Rough figures, taken from calculations and perturbed at random

## HfO₂ (No. 29), O self-interstitial next to H in an interstitial position
approximate HSE06 results
(+1/−1) CTL above the VBM: 1.99 eV